At the ML-DFT-HSE06 level, CaCd2Sb2 [P-3m1] shows an estimated Eg of 0.77 eV.

According to ML-DFT-HSE06, Al₂Fe₃Bi₂O₆F₆ [P3m1] has an estimated Eg of 2.35 eV.

According to ML-DFT-HSE06, Ca₂ScAlO₅ [Pnma] has an estimated Eg of 5.21 eV.

At the ML-DFT-HSE06 level, K₂Zr₃OF₁₂ [R3̄m] shows an estimated Eg of 7.65 eV.